## Zr2Ag3Ge3 (Pmmm)
ML-r2SCAN results
bulk modulus K: 115 GPa

## Rb$_{2}$B$_{6}$H$_{6}$ (Fm-3m)
ML-r2SCAN results
bulk modulus K: 12.7 GPa